Machine-learning estimates, not calculations

According to ML-r²SCAN+rVV10, a Re(0001)/IrF3(10-14) stack (remark: this method failed a lab check: work of separation) has an ideal work of separation of 3.3 J/m2.
According to ML-r²SCAN+rVV10, a TaSb2(10-1)/Ta2B(101) stack has an ideal work of separation of 2.5 J/m2.
According to ML-r²SCAN+rVV10, I-42d AgInSe2(110) on Cmcm TlI(010) has an ideal work of separation of 0.3 J/m2.
At the ML-r²SCAN+rVV10 level, a TiSi(001)/Ca2AsI(0001) stack (remark: this method failed a lab check: work of separation) shows an ideal work of separation of 0.4 J/m2.